compound & symmetry & case & functional & result \\
\hline
HfO2 (hafnia) & P4_2/mnm, No. 136 & (100) surface plane & ML-BEEF-vdW, on RPBE's structures & BEEF-vdW nitrogen adsorption energy E_ads 2.5 eV \\
Ca2LaIr & Amm2 & (120) surface & ML-RPBE & adsorption energy of atomic hydrogen at the GGA-RPBE level -0.7 eV \\
Sn4NiAs3S (001) & C2/m, No. 12 & - & ML-RPBE & ΔE_CO* (RPBE) -0.1 eV \\
Sc4Rh4Pt3Sn6 & Pm-3n & (111) surface & ML-r2SCAN meta-GGA & meta-GGA (r2SCAN) adsorption energy for *H -0.7 eV \\